At the ML-DFT (r2SCAN) level, CsTlO2 (R-3m) shows a hole effective mass along the c axis of 3 mₑ. At the ML-r²SCAN+U level, MnLaNbO$_{6}$ (P4$_{2}$nm) shows a hole effective mass along the c axis of 2.6 mₑ. At the ML-r²SCAN+rVV10 level, TlNpI$_{6}$ (R-3) shows a hole effective mass along the c axis of 1.7 mₑ. According to ML-DFT (r2SCAN), SrEuCu$_{2}$Se$_{2}$F$_{2}$ (P4mm) has a hole effective mass along the c axis of 47 mₑ. At the ML-r²SCAN+rVV10 level, Na$_{2}$RaSnS$_{4}$ (I-42m) shows a hole effective mass along the c axis of 1.5 mₑ. At the ML-r²SCAN+rVV10 level, wurtzite LiI shows a hole effective mass along the c axis of 2.1 mₑ. At the ML-DFT (r2SCAN) level, Ba11Ra2Nb4P2O20 (P2) shows a hole effective mass along the c axis of 2.5 mₑ. According to ML-DFT (r2SCAN), Ca$_{3}$Al$_{2}$(SO$_{3}$)$_{6}$ (R-3c) has a hole effective mass along the c axis of 19 mₑ. According to ML-r²SCAN+rVV10, C$_{15}$H$_{14}$ClN (Cc) has a hole effective mass along the c axis of 6 mₑ. At the ML-r²SCAN+U level, TiBiO4 (C2/m) shows a hole effective mass along the c axis of 2.0 mₑ. According to ML-r²SCAN+U, Ba3SrP2O9 (P-3m1) has a hole effective mass along the c axis of 5 mₑ. According to ML-r²SCAN+rVV10, Sr(PF$_{6}$)$_{2}$ (P-4m2) has a hole effective mass along the c axis of 10 mₑ. According to ML-r²SCAN+rVV10, ordered K$_{2}$Mg$_{0.25}$Zn$_{0.75}$Te$_{0.5}$Se$_{1.5}$ (Pmn2$_{1}$) has a hole effective mass along the c axis of 4 mₑ. According to ML-r²SCAN+rVV10, Ca2OTe (P4/nmm) has a hole effective mass along the c axis of 1.2 mₑ. At the ML-r²SCAN+rVV10 level, K$_{6}$Zn$_{2}$Hg$_{3}$Pb$_{4}$Br$_{18}$ (P1) shows a hole effective mass along the c axis of 1.5 mₑ. According to ML-r²SCAN+U+rVV10, Cr$_{3}$CoBr$_{4}$O$_{4}$ (I4/mcm) has a hole effective mass along the c axis of 5 mₑ.